* cubic ordered Zr0.75Ti0.25O2(210) surface (P-43m): ML-r²SCAN surface energy σ 1.43 J m⁻²
* CaSn2Cl6 (P42/mnm), (001) surface: ML-r2SCAN+rVV10 surface energy σ 0.18 J m⁻²
* cubic Mg3Ag(331) surface (Pm-3m): ML-r²SCAN surface energy σ 0.85 J m⁻²
* YMnIr (Imma), (011) surface: ML-r²SCAN surface energy σ 1.73 J m⁻²
* orthorhombic Pt3La2P(131) surface (Fmmm): ML-r²SCAN surface energy σ 1.06 J m⁻²
* rhombohedral Al8In3ZrSb12(0001) surface (R-3m): ML-r2SCAN+rVV10 surface energy σ 0.54 J m⁻²
* KCa2Nb3O10 (P21), (001) surface: ML-r²SCAN surface energy σ 0.34 J m⁻²
* Ba2NiGe2 (C2/m), (001) surface: ML-r²SCAN surface energy σ 0.37 J m⁻²
* monoclinic Zr2InS4(110) surface (Pm): ML-r²SCAN surface energy σ 0.35 J m⁻²
* monoclinic YNd4ON4(100) surface (C2/m): ML-r2SCAN+rVV10 surface energy σ 1.32 J m⁻²
* rhombohedral Cs2Se(01-18) surface (R-3m): ML-r2SCAN+rVV10 surface energy σ 0.23 J m⁻²
* SrCa2SnS4 (I4/mmm), (001) surface: ML-r²SCAN surface energy σ 0.35 J m⁻²
* cubic W5Y11(210) surface (Pm-3m): ML-r²SCAN surface energy σ 1.21 J m⁻²
* rhombohedral FeRbO2(0001) surface (R-3m): ML-r²SCAN surface energy σ 0.44 J m⁻²
* tetragonal LaCr2(101) surface (I-42m): ML-r²SCAN surface energy σ 1.02 J m⁻²
* InGaP2 (P-4m2), (110) surface: ML-r²SCAN surface energy σ 0.76 J m⁻²
* orthorhombic La3O2N(211) surface (Pnma): ML-r²SCAN surface energy σ 0.95 J m⁻²
* Ca3Ni3In8 (Immm), (110) surface: ML-r²SCAN surface energy σ 0.86 J m⁻²
* orthorhombic Ga4AuSe7(230) surface (Pmn21): ML-r2SCAN+rVV10 surface energy σ 0.35 J m⁻²
* triclinic Al2FeSe4(1-10) surface (P-1): ML-r²SCAN surface energy σ 0.27 J m⁻²
* orthorhombic GaTi4(100) surface (Imma): ML-r²SCAN surface energy σ 1.96 J m⁻²
* monoclinic Re4Zn3Ge5O6N10(001) surface (Pm): ML-PBEsol surface energy σ 1.59 J m⁻²
* monoclinic InSc3Y4K6S14(111) surface (Cm): ML-r²SCAN surface energy σ 0.48 J m⁻²
* monoclinic Th2NaS3(001) surface (C2/m): ML-r2SCAN+rVV10 surface energy σ 0.72 J m⁻²
* monoclinic IrSiO4(100) surface (P21): ML-r²SCAN surface energy σ 1.35 J m⁻²
* orthorhombic PdBaF4(001) surface (Fddd): ML-r²SCAN surface energy σ 0.40 J m⁻²
* HfZrP (Pnnm), (031) surface: ML-r²SCAN surface energy σ 1.95 J m⁻²
* cubic Nb4Ga4Ca7BaO24(100) surface (P-43m): ML-r²SCAN surface energy σ 1.26 J m⁻²
* orthorhombic Be2CuBS4(010) surface (Pnma): ML-r2SCAN+rVV10 surface energy σ 0.63 J m⁻²
* MoCd4BeSi2 (I4/mcm), (112) surface: ML-r²SCAN surface energy σ 0.83 J m⁻²
* ScTaW2C4 (P63mc), (21-30) surface: ML-r²SCAN surface energy σ 2.91 J m⁻²
* monoclinic BaNaF4(211) surface (C2/c): ML-r²SCAN surface energy σ 0.36 J m⁻²